- Hf3Ti2C6 (R-3m): ML-DFT (PBEsol) E_form -0.70 eV per atom
- Sc5PtAl4 (P4/mmm): ML-r2SCAN meta-GGA E_form -0.63 eV per atom
- KSn2VF8 (P-1): ML-r2SCAN+U+rVV10 E_form -2.79 eV per atom
- Cr2FeSn2 (I-43d): ML-r2SCAN meta-GGA E_form 0.20 eV per atom